Approximate values from a learned model for possibly hypothetical materials (not first-principles results)

We ran ML-r2SCAN+rVV10 on amorphous Hf55Ti22Nb15Ta8 oxide (remark: a learned potential made the glass) and found that its E_form is -3.45 eV/atom.